Machine-learning estimates, not calculations

At the ML-HSE06 level, a complex of a Cl-on-N substitution and a Mg-on-Ga substitution in GaN shows an E_bind for p-type limit, EF = Ev (energy released on pairing) of 1.24 eV.
According to ML-HSE06, C on O's site next to interstitial Cr in monoclinic ZrO2 (P21/c) has an E_bind for C_O•••• + Cr_i•• -> (C_O-Cr_i)•••••• (energy released on pairing) of -0.41 eV.
At the estimated HSE06 level, a complex of an As-on-Si substitution and a Se-on-Si substitution in 4H-SiC (No. 186) shows an E_bind for As_Si• + Se_Si× -> (As_Si-Se_Si)• (energy released on pairing) of 0.22 eV.
At the surrogate HSE06 level, a vacancy of Si next to interstitial H in Si2N2O (Cmc21) shows an E_bind for V_Si′′ + H_i′ -> (V_Si-H_i)′′′ (energy released on pairing) of 4.57 eV.
According to ML-estimated HSE06, P on O's site next to interstitial In in bixbyite In2O3 (Ia-3) has an E_bind for P_O••• + In_i••• -> (P_O-In_i)•••••• (energy released on pairing) of -2.15 eV.
At the ML-predicted HSE06 level, a complex of an I-on-As substitution and an Al vacancy in AlAs shows an E_bind for p-type limit, EF = Ev (energy released on pairing) of 1.01 eV.
At the ML-HSE06 level, Hf on Ge's site next to interstitial C in α-quartz GeO2 (P3121) shows an E_bind for neutral pair from neutral constituents (energy released on pairing) of 0.72 eV.
According to ML-HSE06, a complex of a Sn-on-Al substitution and the F interstitial in theta-Al2O3 has an E_bind for Sn_Al• + F_i× -> (Sn_Al-F_i)• (energy released on pairing) of 0.12 eV.
According to ML-HSE06, a complex of a Ca-on-Sn substitution and an In-on-Sn substitution in rutile SnO2 has an E_bind for Ca_Sn× + In_Sn′ -> (Ca_Sn-In_Sn)′ (energy released on pairing) of 0.51 eV.
At the surrogate HSE06 level, a complex of a Be-on-Ga substitution and a P-on-As substitution in GaAs shows an E_bind for neutral pair from neutral constituents (energy released on pairing) of -0.01 eV.
At the estimated HSE06 level, a complex of As on a lattice site and Zn on a lattice site in Ge shows an E_bind for As_Ge• + Zn_Ge′′ -> (As_Ge-Zn_Ge)′ (energy released on pairing) of 0.87 eV.
According to surrogate HSE06, a complex of the Cu interstitial and the O interstitial in Si has an E_bind for n-type limit, EF = Ec (energy released on pairing) of 0.24 eV.
At the ML-HSE06 level, a complex of a Ba-on-Zn substitution and the Mn interstitial in zinc-blende ZnS shows an E_bind for p-type limit, EF = Ev (energy released on pairing) of 0.16 eV.
At the surrogate HSE06 level, a complex of a Sc-on-Hf substitution and the Cu interstitial in HfO2 (No. 29) shows an E_bind for EF = Ev + Eg/2 (energy released on pairing) of 0.46 eV.
At the ML-estimated HSE06 level, a complex of a B-on-Ga substitution and a C-on-O substitution in beta-Ga2O3 shows an E_bind for B_Ga× + C_O•• -> (B_Ga-C_O)•• (energy released on pairing) of 1.42 eV.
At the ML-predicted HSE06 level, a complex of an In-on-B substitution and antisite N on the B sublattice in hexagonal BN shows an E_bind for In_B′ + N_B× -> (In_B-N_B)′ (energy released on pairing) of 1.58 eV.
At the ML-HSE06 level, a complex of a S-on-Ge substitution and the Li interstitial in zinc-blende SiGe (an ordered alloy) shows an E_bind for neutral pair from neutral constituents (energy released on pairing) of 0.66 eV.
According to ML-estimated HSE06, a complex of a Na-on-W substitution and the H interstitial in 2H-WSe2 has an E_bind for Na_W′ + H_i• -> (Na_W-H_i)× (energy released on pairing) of 1.18 eV.
According to surrogate HSE06, Al on Si's site next to Ga on Si's site in beta-Si3N4 (P63/m) has an E_bind for neutral pair from neutral constituents (energy released on pairing) of 0.31 eV.
According to surrogate HSE06, F on O's site next to interstitial Ni in cubic Sc2O3 (Ia-3) has an E_bind for neutral pair from neutral constituents (energy released on pairing) of 0.55 eV.
According to ML-predicted HSE06, Hf on Zn's site next to a vacancy of O in InGaZnO4 (P2/m) (an ordered alloy) has an E_bind for Hf_Zn•• + V_O•• -> (Hf_Zn-V_O)•••• (energy released on pairing) of -1.24 eV.
According to ML-estimated HSE06, a complex of the Mn interstitial and the vanadium interstitial in anatase (TiO2) has an E_bind for Mn_i× + vanadium_i• -> (Mn_i-vanadium_i)• (energy released on pairing) of 0.58 eV.
According to surrogate HSE06, a complex of a Ge-on-Al substitution and the Cl interstitial in AlN has an E_bind for Ge_Al• + Cl_i× -> (Ge_Al-Cl_i)• (energy released on pairing) of 0.12 eV.
According to ML-predicted HSE06, a complex of a K-on-Zn substitution and a Mo-on-Zn substitution in ZnTe has an E_bind for K_Zn× + Mo_Zn• -> (K_Zn-Mo_Zn)• (energy released on pairing) of 0.43 eV.